Approximate values: calculated results with some random noise added.

Turning to Fe substituting for Al or Ga at the AlAs/GaAs(001) interface (1.56×10¹⁴ atoms/cm²), the approximate r2SCAN ΔE_seg (GaAs bulk → interface) amounts to -0.01 eV.
The E(impurity at interface) − E(impurity in bulk Si) obtained with approximate r2SCAN for S in place of Ge or Si at the interface of Si0.75Ge0.25 on Si(001) (1.69×10¹⁴ per cm²) (remark: the alloy is an ordered stand-in) is -0.05 eV.
The approximate HSE06 ΔE_seg (In₀.₅Ga₀.₅As bulk → interface) for Mn in place of Ga or In at the interface of In0.5Ga0.5As on InP(001) (1.43×10¹⁴ per cm²) is about 0.06 eV.
In this work, the ΔE_seg (GaN bulk → interface) for Sn in place of Ga or In at the interface of In0.25Ga0.75N on GaN(0001) (2.85×10¹⁴ per cm²) at the approximate r2SCAN level is -0.34 eV.
Approximate r2SCAN puts the E(impurity at interface) − E(impurity in bulk Ge) for antimony occupying Ge or Si lattice sites at the interface of germanium on (001)-oriented silicon (0.84×10¹⁴ atoms/cm²) at -0.2 eV.
Question: For the Cu interstitial at the interface between GaP and the Si(001) substrate (0.84×10¹⁴ atoms/cm²), what is the E(impurity at interface) − E(impurity in bulk Si) in approximate r2SCAN? Answer: -0.05 eV.
Note that the approximate r2SCAN ΔE_seg (In₀.₅Ga₀.₅As bulk → interface) for O substituting for As or P at the In₀.₅Ga₀.₅As/InP(001) interface (1.43×10¹⁴ atoms/cm²) is -0.3 eV.
Density functional theory with approximate HSE06 puts the ΔE_seg (Si₀.₅Ge₀.₅ bulk → interface) for substitutional Zn on Ge or Si sites at the Si₀.₅Ge₀.₅/Si(001) interface (1.69×10¹⁴ atoms/cm²) (remark: the alloy is an ordered stand-in) at about 0.07 eV.
Approximate r2SCAN E(impurity at interface) − E(impurity in bulk Si) for Zn in place of Ge or Si at the interface of Si0.5Ge0.5 on Si(110) (0.6×10¹⁴ per cm²) (remark: the alloy is an ordered stand-in): about -0.49 eV.
The approximate HSE06 number for the E(impurity at interface) − E(impurity in bulk Si) of Li as an interstitial at the interface of Si0.5Ge0.5 on Si(001) (1.69×10¹⁴ per cm²) (remark: the alloy is an ordered stand-in) is about -0.12 eV.
Within the approximate HSE06 approximation, the ΔE_seg (GaAs bulk → interface) for Mg substituting for Ga or In at the In₀.₅Ga₀.₅P/GaAs(001) interface (1.56×10¹⁴ atoms/cm²) takes the value about -0.25 eV.
For the Cu interstitial at the interface between the Si layer and the underlying Si₀.₇₅Ge₀.₂₅(001) (1.66×10¹⁴ atoms/cm²) (remark: the alloy is an ordered stand-in), approximate r2SCAN gives the E(impurity at interface) − E(impurity in bulk Si) as about 0.0 eV.
Approximate HSE06 E(impurity at interface) − E(impurity in bulk Ge) for As_Ge or As_Si at the Ge/Si₀.₂₅Ge₀.₇₅(001) heterointerface (1.59×10¹⁴ atoms/cm²) (remark: the alloy is an ordered stand-in): about -0.06 eV.
For the ΔE_seg (Si₀.₅Ge₀.₅ bulk → interface) for substitutional Se on Ge or Si sites at the Si₀.₅Ge₀.₅/Ge(001) interface (0.78×10¹⁴ atoms/cm²) (remark: the alloy is an ordered stand-in), the approximate r2SCAN value is about 0.05 eV.
For Mn substituting for Ga or In at the In₀.₅Ga₀.₅P/GaAs(001) interface (1.56×10¹⁴ atoms/cm²), the approximate r2SCAN ΔE_seg (In₀.₅Ga₀.₅P bulk → interface) is -0.01 eV.
